{"compound": "RhSnTi2", "space_group": "P4/mmm", "method": "ML-r2SCAN", "predicted band gap [eV]": 0.00}
{"compound": "Cu16ZnIn6TiB8S32", "space_group": "P-4", "method": "ML-r²SCANh", "predicted band gap [eV]": 1.56}
{"compound": "ZnO", "space_group": "P63mc", "system": "Zn migration by the vacancy mechanism, charge: 2, path: the easiest", "method": "ML-HSE06 on a learned potential's paths", "migration barrier [eV]": 0.94}
{"compound": "As4Ca3Ga2", "space_group": "P-1", "method": "ML-HSEsol", "static dielectric constant": 18.0}
{"compound": "F-43m BN(100) deposited on C2221 Y3TaO7(010)", "method": "ML-r²SCAN+rVV10 with HSE06 band edges", "valence offset (film less substrate) [eV]": 0.56}
{"compound": "CaF8Mn2Pb", "space_group": "P21/c", "method": "ML-r2SCAN", "predicted band gap [eV]": 3.28}
{"compound": "Nb5Ge3Be", "space_group": "P63/mcm", "method": "ML-r2SCAN", "remark": "without LO-TO splitting", "highest zone-center phonon [cm-1]": 521}
{"compound": "MnO12Pb4Ta2Zn", "space_group": "Pm", "method": "ML-G0W0 with spin-orbit coupling", "predicted band gap [eV]": 2.75}
{"compound": "barium metavanadate (BaV2O6)", "space_group": "C222", "method": "ML-LDA", "electronic permittivity": 3.73}
{"compound": "Al2AsP(1 0 2) surface", "space_group": "I-42d", "system": "from the bulk band edges", "method": "ML-HSE06", "ionization potential [eV]": 5.98}
{"compound": "F9GaGd2", "space_group": "P-3m1", "method": "ML-r2SCAN", "shear modulus [GPa]": 37.3}
{"compound": "GdB2 on an InAlAs2(110) substrate", "method": "ML-r²SCAN with HSE06 band edges", "remark": "this method failed a lab check; 4f levels left out", "electron barrier [eV]": 0.41}
{"compound": "CaYMg6", "space_group": "P4/mmm", "system": "(212) surface", "method": "ML-r2SCAN", "surface energy [J/m2]": 0.84}
{"compound": "LaV2O6(IO3)", "space_group": "Pbcm", "system": "N on O's site", "method": "ML-HSE06", "remark": "further charges may be stable", "transition level above valence band (+1/0) [eV]": 1.65}
{"compound": "In0.5625Ga0.4375P0.9375Sb0.0625/Al0.25Ga0.75As0.75Sb0.25 on GaAs(001)", "method": "ML-HSE06 + spin-orbit coupling", "remark": "this method failed a lab check", "electron barrier from the first layer into the second [eV]": 0.22}
{"compound": "PbTiO3/Sr0.5Ba0.5TiO3 heterojunction, coherently strained to (001)-oriented NdGaO3", "method": "an ML model of a dielectric-dependent hybrid + spin-orbit coupling", "remark": "this method failed a lab check", "hole barrier from the first layer into the second [eV]": 0.97}
{"compound": "Al3Sc(111) on TiSi2(010) (C49 structure)", "method": "ML-r²SCAN+rVV10", "remark": "this method failed a lab check", "work of separation [J/m²]": 2.50}
{"compound": "FeGa3W3", "space_group": "C2/m", "method": "ML-r2SCAN", "formation energy [eV/atom]": 0.09}
{"compound": "As13F6H9O4P4Pd", "space_group": "Fdd2", "method": "ML-HSE06", "predicted band gap [eV]": 2.15}
{"compound": "Ga4Ge19Rb4(1 1 0) surface", "space_group": "P-43n", "method": "ML-r2SCAN", "ionization potential [eV]": 3.86}
{"compound": "BBr5C4F8N2Sr2(0 1 1) surface", "space_group": "P212121", "system": "from the bulk band edges", "method": "ML-HSE06", "ionization potential [eV]": 7.81}
{"compound": "ML MoSe2 supported on Ti(10-11)", "method": "ML-r²SCAN+rVV10 with HSE06 band edges", "remark": "this method failed a lab check", "electron barrier [eV]": 0.88}
{"compound": "Bi3IrO6", "space_group": "R-3", "method": "ML-HSE06", "formation energy [eV/atom]": -0.92}
{"compound": "BaSc10Zn2", "space_group": "Fmmm", "method": "ML-r2SCAN", "plasma frequency [eV]": 1.62}
{"compound": "Hg in Cu at 400 K", "method": "ML-r2SCAN", "free energy of segregation to grain boundaries [eV]": -0.55}
{"compound": "BaLi2O2", "space_group": "I41/amd", "system": "V_Li", "method": "ML-HSE06", "remark": "further charges may be stable", "transition level above valence band (0/-1) [eV]": 0.79}
{"compound": "C2Ca2Te", "space_group": "C2/c", "method": "ML-HSE06", "predicted band gap [eV]": 1.89}
{"compound": "a-Si0.72Mg0.28O1.498N0.148", "method": "ML-r2SCAN", "remark": "a learned potential made the glass", "static dielectric constant": 5.95}
{"compound": "a-Sb32Ge15Ta53", "method": "ML-r²SCAN+rVV10", "remark": "a learned potential made the glass", "formation energy [eV/atom]": 0.03}
{"compound": "Pm4Te3Tl(1 3 1) surface", "space_group": "Cmmm", "method": "ML-r²SCAN+rVV10", "work function [eV]": 3.27}
{"compound": "Ag2Cu4Li2Mn2O11", "space_group": "P21/c", "method": "ML-r²SCAN+U", "hole mass [m_e]": 4.0}
{"compound": "Li4N8ThW2Zr", "space_group": "P-1", "method": "ML-r2SCAN", "electron effective mass [m_e]": 1.24}